Machine-learning estimates, not calculations

Crystal & Theory & Remark & Result \\
\hline
CuAu₃ (110) (Pm3̄m) on an Ag₂O (110) (Pn3̄m) substrate & ML-r²SCAN+rVV10 & this method failed a lab check: work of separation & ideal work of separation (W_sep) 2.17 J/m2 \\
Nb₂GaC (0001) (P6₃/mmc) on a CaSnO₃ (0001) (R3̄) substrate & ML-r²SCAN+rVV10 & this method failed a lab check: work of separation & ideal work of separation (W_sep) 2.1 J/m2 \\
P4/mmm TaRu(101) on Fd-3m La2Hf2O7(110) & ML-r²SCAN+rVV10 & this method failed a lab check: work of separation & ideal work of separation (W_sep) 1.35 J/m2 \\
ZrNi₃ (101̄0) (P6₃/mmc) on a Mg₂Si (111) (Fm3̄m) substrate & ML-r²SCAN+rVV10 & this method failed a lab check: work of separation & ideal work of separation (W_sep) 2.31 J/m2 \\
CuAu₃ (110) (Pm3̄m) on a PtSe₂ (0001) (P3̄m1) substrate & ML-r²SCAN+rVV10 & - & ideal work of separation (W_sep) 1.1 J/m2 \\
ZrTe (112̄0) (P6̄m2) on a NbP (103) (I4₁md) substrate & ML-r²SCAN+rVV10 & - & ideal work of separation (W_sep) 1.91 J/m2 \\
Cu (100) (Fm3̄m) on a RbLaSe₂ (0001) (R3̄m) substrate & ML-r²SCAN+rVV10 & this method failed a lab check: work of separation & ideal work of separation (W_sep) 0.35 J/m2 \\
SrHfO₃ (010) (Pnma) on a MgAl₂O₄ (100) (Fd3̄m) substrate & ML-r²SCAN+rVV10 & - & ideal work of separation (W_sep) 2.41 J/m2 \\
LaZn (110) (Pm3̄m) on a NbIr₃ (100) (Pm3̄m) substrate & ML-r²SCAN+rVV10 & - & ideal work of separation (W_sep) 4.19 J/m2 \\
Li (100) (Im3̄m) on an YPt₂ (110) (Fd3̄m) substrate & ML-r²SCAN+rVV10 & - & ideal work of separation (W_sep) 2.52 J/m2 \\
Fm-3m Ca(111) on Fm-3m Rh2P(111) & ML-r²SCAN+rVV10 & - & ideal work of separation (W_sep) 2.89 J/m2 \\
Ca₃Ti₂O₇ (100) (Cmc2₁) on a LaAlO₃ (110) (Pm3̄m) substrate & ML-r²SCAN+rVV10 & - & ideal work of separation (W_sep) 1.14 J/m2 \\
Tl (0001) deposited on Nb₂O₅ (100) & ML-r²SCAN+rVV10 & this method failed a lab check: a work of adhesion's change between two substrates & separation work 0.55 J/m2 \\
I4/mmm SrGa4(101) on P63/mmc WSe2(0001) & ML-r²SCAN+rVV10 & this method failed a lab check: work of separation & ideal work of separation (W_sep) 0.72 J/m2 \\
Ni₃Se₂ (112̄0) (R32) on a Fe₃Al₂Si₄ (010) (Cmcm) substrate & ML-r²SCAN+rVV10 & - & ideal work of separation (W_sep) 3.8 J/m2 \\
P42/mnm CoGa3(001) on Pm-3m KMgF3(100) & ML-r²SCAN+rVV10 & this method failed a lab check: work of separation & ideal work of separation (W_sep) 0.47 J/m2 \\